orthorhombic erbium lanthanum oxide (Er3La5O12) (Pmna), (001) surface plane by ML-DFT-r2SCAN (remark: 4f levels left out) → ionization energy 4.8 eV